Estimates, from a fitted model

# ML-estimated band gap [electron volts]; ML-estimated thermal conductivity [W m⁻¹ K⁻¹]
Ba$_3$Ta$_{1.98}$Nb$_{0.02}$ZnO$_9$: 4.28 2.43
Nb$_2$AgPTeS$_9$: 1.60 1.15
SnZnGeSe$_4$ (Ama2, no. 40): 1.55 0.79
TlB5S8: 2.67 2.03
Ag$_2$BiTe$_{0.5}$I$_{4.5}$: 1.46 0.222
V$_2$CuAg$_3$Se$_{12}$: 0.72 0.71
AlSb$_{0.86}$As$_{0.14}$: 1.59 16.8
K$_3$Sb$_{1.9}$La$_{0.1}$Cl$_9$: 2.88 0.53
OHgSI (Pna2$_1$, no. 33): 2.46 0.70
Cs$_2$TiCl$_{0.75}$Br$_{5.25}$: 1.67 0.418
Zn$_{0.6}$Co$_{0.4}$Bi$_2$O$_6$: 1.64 2.85
SmIO: 4.35 2.85
Zn$_{0.61}$Mg$_{0.39}$WS$_4$: 2.10 2.47
Sr$_2$CuGe$_2$S$_6$O: 2.65 0.96
Rb4SnPt0.5Pb2.5I12: 1.40 0.250
Ge$_{0.49}$Sn$_{0.51}$S: 1.37 1.08
Mg$_{0.81}$Mn$_{0.19}$GeN$_2$ (Pna2$_1$, no. 33): 3.23 11.6
CrF$_{2.76}$H$_{0.24}$: 3.23 2.36
ZrSiTe$_4$: 0.76 1.18
Ba2As0.6Sb1.4S5: 1.80 0.66
RbCdB$_{2.1}$Al$_{0.9}$O$_6$: 4.45 2.31
RbZnN: 1.27 4.53
CuSn$_{0.2}$In$_{4.8}$Se$_8$: 1.17 2.00
ZnPt$_3$O$_6$: 1.20 8.2
TiS$_{0.56}$Se$_{1.44}$: 0.25 3.03
Ba6BiGa3O12: 3.44 1.18
Zn$_{0.49}$Hg$_{0.51}$Se: 0.78 1.18
Ca$_2$V$_4$SnSe$_{10}$: 0.43 1.08
Ba$_2$ZnSeS$_6$: 2.45 0.95
Li$_3$AsO$_3$: 4.90 2.41
Al$_{0.93}$In$_{0.07}$P: 2.47 22.3
BaIn$_{1.97}$As$_{0.03}$P$_4$O$_{14}$: 4.14 2.80